ML-HSE06 with spin–orbit coupling gives Al0.25Ga0.75N/In0.0625Al0.0625Ga0.875N, (0001) orientation, at the in-plane lattice constant of GaN (remark: this method failed a lab check) a valence band discontinuity ΔE_v (positive if higher in Al0.25Ga0.75N) of -0.22 eV.
ML-HSE06 with spin–orbit coupling predicts that Al0.125Ga0.875N/In0.125Al0.875N on InN(10−10) (remark: this method failed a lab check) has a valence band discontinuity ΔE_v (positive if higher in Al0.125Ga0.875N) of 0.32 eV.
ML-HSE06 with spin–orbit coupling predicts that In0.9375Ga0.0625As/Al0.625Ga0.375As0.375P0.625, (001) orientation, at the in-plane lattice constant of InP (remark: this method failed a lab check) has a valence band discontinuity ΔE_v (positive if higher in In0.9375Ga0.0625As) of 0.42 eV.
ML-HSE06 with spin–orbit coupling predicts that In0.8125Al0.125Ga0.0625As/GaAs0.25Sb0.75, (110) orientation, at the in-plane lattice constant of InAs (remark: this method failed a lab check) has a valence band discontinuity ΔE_v (positive if higher in In0.8125Al0.125Ga0.0625As) of -0.57 eV.
ML-HSE06 with spin–orbit coupling predicts that Si0.25Ge0.75/In0.25Al0.75As0.1875P0.8125, (110) orientation, at the in-plane lattice constant of GaAs0.625P0.375 (remark: this method failed a lab check) has a valence band discontinuity ΔE_v (positive if higher in Si0.25Ge0.75) of 1.21 eV.
ML-HSE06 with spin–orbit coupling gives GaSb/Zn0.4375Cd0.125Mg0.4375Se on InAs(001) (remark: this method failed a lab check) a valence band discontinuity ΔE_v (positive if higher in GaSb) of 1.73 eV.
ML-HSE06 with spin–orbit coupling predicts that Hg0.125Cd0.875Te/Hg0.625Cd0.375S0.125Te0.875, (110) orientation, at the in-plane lattice constant of CdTe (remark: this method failed a lab check) has a valence band discontinuity ΔE_v (positive if higher in Hg0.125Cd0.875Te) of -0.20 eV.
ML-HSE06 with spin–orbit coupling predicts that AlSb/Al0.25Ga0.75Sb on AlSb(001) (remark: this method failed a lab check) has a valence band discontinuity ΔE_v (positive if higher in AlSb) of -0.38 eV.